According to ML-r2SCAN, crystalline TaAlC2 on an alumina substrate (remark: a learned potential made the glass; this method failed a lab check) has an effective gate work function φm,eff of 4.31 eV.

According to ML-r2SCAN, crystalline Ru3Ir on a zirconia substrate (remark: a learned potential made the glass; this method failed a lab check) has an effective gate work function φm,eff of 4.67 eV.

At the ML-r2SCAN level, AuIr on amorphous Al2O3 with 7 O/nm² between them (remark: a learned potential made the glass; this method failed a lab check) shows an effective gate work function φm,eff of 6.43 eV.

At the ML-r2SCAN level, largely disordered TlPb on a hafnium oxide substrate, with 7 O/nm² at the interface (remark: a learned potential made the glass; this method failed a lab check) shows an effective gate work function φm,eff of 5.04 eV.

According to ML-r2SCAN, Ti3Ru on amorphous ZrO2 (remark: a learned potential made the glass; this method failed a lab check) has an effective gate work function φm,eff of 3.76 eV.

According to ML-r2SCAN, IrLu on a zirconia substrate (remark: a learned potential made the glass; this method failed a lab check) has an effective gate work function φm,eff of 3.69 eV.

According to ML-r2SCAN, Cr3Ta on a zirconia substrate, with 4.5 O/nm² at the interface (remark: a learned potential made the glass; this method failed a lab check) has an effective gate work function φm,eff of 4.11 eV.

At the ML-r2SCAN level, Tc3Mo on a hafnium silicate substrate (remark: a learned potential made the glass; this method failed a lab check) shows an effective gate work function φm,eff of 4.26 eV.

According to ML-r2SCAN, crystalline W3Ta on a hafnium oxide substrate, with 7 O/nm² at the interface (remark: a learned potential made the glass; this method failed a lab check) has an effective gate work function φm,eff of 4.12 eV.

According to ML-r2SCAN, Zr3Ru on an alumina substrate (remark: a learned potential made the glass; this method failed a lab check) has an effective gate work function φm,eff of 3.66 eV.

According to ML-r2SCAN, crystalline W3ZrC4 on amorphous HfO2 (remark: a learned potential made the glass; this method failed a lab check) has an effective gate work function φm,eff of 4.05 eV.

At the ML-r2SCAN level, Bi3Ga on a hafnium oxide substrate (remark: a learned potential made the glass; this method failed a lab check) shows an effective gate work function φm,eff of 4.21 eV.